{"compound": "KNb0.75Sb0.25O3/AgTaO3 on CaHf0.25Sn0.75O3(001)", "method": "an ML model of a dielectric-dependent hybrid + spin-orbit coupling", "remark": "this method failed a lab check", "electron barrier from the first layer into the second [eV]": 0.7}
{"compound": "Fd-3m YNi2(110) on P-4m2 CdZnTe2(100) [zincblende (110)]", "method": "ML-r²SCAN+rVV10 with HSE06 band edges", "remark": "this method failed a lab check", "electron barrier [eV]": 0.5}
{"compound": "Bi3Mg2Cl4 (0001)", "space_group": "P3, #143", "method": "ML-r²SCAN+rVV10", "surface energy [J/m²]": 0.1}
{"compound": "In5AsP4", "space_group": "I-4", "system": "temperature: 300", "method": "ML-r²SCAN+rVV10", "mean lattice thermal conductivity with one isotope of each element at 300 K by the Boltzmann equation in r2SCAN [W/(m K)]": 40}
{"compound": "ordered Sc0.5Al0.5N", "space_group": "Pna21, #33", "method": "ML-DFT-HSE06", "predicted band gap [eV]": 4.5}
{"compound": "Ca6TiSn2O11", "space_group": "Aea2, #41", "system": "vacancy on the Ca sublattice (V_Ca)", "method": "ML-DFT-HSE06", "remark": "further charges may be stable", "transition level above valence band (+1/0) [eV]": 0.4}
{"compound": "In0.5625Al0.4375As0.875Sb0.125–AlGaSb (Al content 93.75%) heterointerface, (001) orientation, at the in-plane lattice constant of InP", "method": "ML-HSE06 + spin-orbit coupling", "remark": "this method failed a lab check", "hole barrier from the first layer into the second [eV]": -0.5}
{"compound": "KNa3Li2AlN3", "space_group": "P-1, #2", "method": "ML-DFT-HSE06", "predicted band gap [eV]": 2.1}
{"compound": "Ag3In contact to GaN (000-1)", "method": "ML-DFT-r2SCAN", "interface energy [J/m²]": 1.3}
{"compound": "AlNbO4", "space_group": "C2/m", "system": "Al and Nb on each other's sites, charge: 0", "method": "ML-DFT-r2SCAN", "energy to exchange two nearby atoms [eV]": 1.7}
{"compound": "Cu2LaNpTe4", "space_group": "P-1, #2", "method": "ML-r²SCAN+rVV10", "predicted band gap [eV]": 0.7}
{"compound": "Sc2InAl2", "space_group": "P4/mbm", "method": "ML-r²SCAN, quasi-harmonic to first order", "mean linear thermal expansion at 300 K by r2SCAN [10⁻⁶/K]": 13}
{"compound": "CaHf5Zn2", "space_group": "Immm, #71", "method": "ML-DFT-r2SCAN", "energy of formation [eV per atom]": 0.0}
{"compound": "CuAuIn2Se4", "space_group": "Cmcm, #63", "method": "ML-DFT-HSE06", "predicted band gap [eV]": 0.0}
{"compound": "Na(110) on LiGaO2(100) (β-NaFeO2 structure)", "method": "ML-r²SCAN+rVV10", "remark": "this method failed a lab check", "work of separation [J/m²]": 1.3}
{"compound": "MnMoN", "space_group": "P4/nmm", "method": "ML-r²SCAN, quasi-harmonic to first order", "mean linear thermal expansion at 300 K by r2SCAN [10⁻⁶/K]": 8}
{"compound": "amorphous As20P33Se47", "method": "ML-r²SCAN with HSE06's shift", "remark": "a learned potential made the glass; this method failed a lab check", "predicted Tauc gap [eV]": 1.5}
{"compound": "Zn2RhAgSb2", "space_group": "P21/m", "system": "(001) surface", "method": "ML-RPBE", "adsorption energy of H by RPBE [eV]": 0.2}
{"compound": "bilayer ThOBr2", "method": "ML-r²SCAN+rVV10", "remark": "this method failed a lab check", "work of separation [J/m²]": 0.27}
{"compound": "ErRh3Ga2", "space_group": "Imma, #74", "method": "ML-DFT-r2SCAN", "shear modulus [GPa]": 78}
{"compound": "Sc2Bi2TiO8", "space_group": "Cm", "method": "ML-DFT-HSE06", "predicted band gap [eV]": 3.9}
{"compound": "La6SbAs2S3", "space_group": "C2/m, #12", "method": "ML-r²SCAN+rVV10", "plasma frequency [eV]": 3.4}
{"compound": "Ru2Si contact to 3C-SiC (110)", "method": "ML-r²SCAN with HSE06 band edges", "remark": "this method failed a lab check", "electron barrier [eV]": 0.6}
{"compound": "amorphous Nb33As21Sb10Te36", "method": "ML-DFT-r2SCAN", "remark": "a learned potential made the glass", "static dielectric constant": 23}